## Bi14O24Se [P1, #1]
ML-DFT (r2SCAN) results
effective hole mass: 7.9 m0

## interface between SrVO3 and CdZnTe2(001)
ML-DFT (r2SCAN) results
interfacial energy γ: -0.05 J/m²